Estimates from a network trained on simulations for possibly hypothetical materials (not first-principles results).

## In0.25Ga0.75Sb/Hg0.3125Zn0.6875Se0.1875Te0.8125 on Al0.75Ga0.25Sb(001)
ML-HSE06 with spin–orbit coupling results
remark: this method failed a lab check
VBO (In₀.₂₅Ga₀.₇₅Sb relative to Hg₀.₃₁₂₅Zn₀.₆₈₇₅Se₀.₁₈₇₅Te₀.₈₁₂₅): 0.59 eV

## CuBr (110) covered by BaNbO₃ (110)
ML-r2SCAN+rVV10 with HSE06 band edges results
remark: this method failed a lab check
Schottky barrier Φn: 0.41 eV

## orthorhombic As2 Ge7 P3 Te8 Tl2 [Cmmm]
ML-r2SCAN+rVV10 results
average linear thermal expansivity at T = 300 K: 16.6 ppm/°C

## non-crystalline hafnium lanthanum titanium zirconium oxide (Hf₀.₄₄La₀.₂₄Ti₀.₂₁Zr₀.₁₁O₁.₈₈)
ML-r2SCAN results
remark: a learned potential made the glass
ε(0): 22.4

## cubic Ru1 Zn3(221) slab [Pm3̄m]
ML-r2SCAN+rVV10 results
electron work function: 4.48 eV

## monoclinic Bi3 Li6 Np2 Pu1 Se12 [C2/m]
ML-r2SCAN results
remark: without LO-TO splitting
highest phonon wavenumber at q = 0 (without LO–TO splitting): 273 1/cm

## tetragonal Al1 Li1 N4 P1 Y1 [I4̄], N on the Y site
ML-r2SCAN with HSE06 band edges results
remark: further charges may be stable
(0/1-) acceptor level above the valence band: 1.99 eV

## C9H12N4O [P21]
ML-G0W0 with spin-orbit coupling results
estimated Eg: 6.08 eV

## orthorhombic Cu11 Mg1 Sn4 [Pmm2]
ML-r2SCAN results
G: 42.4 GPa

## La5IrGa2 [Pbam]
ML-r2SCAN results
free-carrier plasma frequency: 2.04 eV

## orthorhombic Ag2 Na1 O1 Ta1 Te3(010) slab [Pmn2₁]
ML-r2SCAN+rVV10 results
ionization potential (IP): 5.06 eV

## interface between largely disordered FeTl and a-Al₂O₃, with 2 interfacial O atoms per nm²
ML-r2SCAN results
remark: a learned potential made the glass; this method failed a lab check
WF_eff: 4.41 eV

## tetragonal Li5 Sb1 Te1 [P4/mmm], Pm on the Li site
ML-r2SCAN+rVV10 with HSE06 band edges results
remark: further charges may be stable; 4f levels left out
(0/1-) acceptor level above the valence band: 1.61 eV

## Y (0001)/NaTaO₃ (001) stack
ML-r2SCAN+rVV10 results
remark: this method failed a lab check
ideal work of separation: 2.35 J/m2

## Al₃Sc (111)/V-terminated V₂AlC (0001) stack
ML-r2SCAN+rVV10 results
remark: this method failed a lab check
ideal work of separation: 3.99 J/m2

## interface between crystalline AuRu and a-ZrO₂, with 4.5 interfacial O atoms per nm²
ML-r2SCAN results
remark: a learned potential made the glass
work of separation W_sep without relaxation: 2.11 J/m2

## non-crystalline zinc phosphorus oxide (Zn₀.₅₅P₀.₄₅O₁.₆₇₅)
ML-r2SCAN+rVV10 results
remark: a learned potential made the glass
E: 64 GPa

## rhombohedral Sb [R3̄m], isolated Zn impurity
ML-r2SCAN+rVV10 results
solution energy referenced to the solute's elemental chemical potential: 0.57 eV

## In₀.₅Ga₀.₅P–In₀.₅₆₂₅Ga₀.₄₃₇₅As₀.₉₃₇₅Sb₀.₀₆₂₅ heterointerface, (001) orientation, at the in-plane lattice constant of InP
ML-HSE06 with spin–orbit coupling results
remark: this method failed a lab check
VBO (In₀.₅Ga₀.₅P relative to In₀.₅₆₂₅Ga₀.₄₃₇₅As₀.₉₃₇₅Sb₀.₀₆₂₅): -0.36 eV

## monoclinic Br2 Sb1 Sc2(010) slab [P2₁/c]
ML-r2SCAN+rVV10 results
electron work function: 3.81 eV

## monoclinic Mo1 O7 Sn1 Zr1 [P2₁/m]
ML-r2SCAN+rVV10 results
incompressibility: 86 GPa

## LaSn3 on InAlAs2(001)
ML-r2SCAN results
interfacial energy σ: -0.02 J/m2

## tetragonal Cu2 Hg1 Si1 Te4 [I4/m]
ML-r2SCAN+rVV10 results
remark: without LO-TO splitting
highest phonon wavenumber at q = 0 (without LO–TO splitting): 356 1/cm

## HgI₂ (001)/SrY₂O₄ (001) heterointerface
ML-r2SCAN+rVV10 with HSE06 band edges results
VBO (HgI₂ relative to SrY₂O₄): 0.30 eV

## Pm-3m LaSn3(100) on Fm-3m Na2S(110), fit 2
ML-r2SCAN+rVV10 with HSE06 band edges results
remark: this method failed a lab check
Schottky barrier Φn: 0.61 eV

## ZnSc2GeO6 [R3]
ML-r2SCAN0 results
E_form: -2.84 eV atom⁻¹

## cubic Li1 Pt4 S4 Se4(100) slab [F4̄3m]
ML-r2SCAN results
electron work function: 5.32 eV

## a-Al16.8La15.7Si4.3Sc2.3O60.9
ML-r2SCAN results
remark: a learned potential made the glass
formation energy E_f: -3.41 eV atom⁻¹

## tetragonal Al3 Y2 Zn5 [P4̄m2]
ML-r2SCAN results
G: 48.4 GPa

## tetragonal Cd16 Hg15 Mg1 Te32 [I4̄]
ML-HSEsol results
estimated Eg: 0.83 eV

## CaMnSn2O6 [P1], neutral Ca vacancy, Ca-rich
ML-r2SCAN+U results
formation energy: 7.12 eV

## GaP (001)/WB₂ interface
ML-r2SCAN results
interfacial energy σ: 1.69 J/m2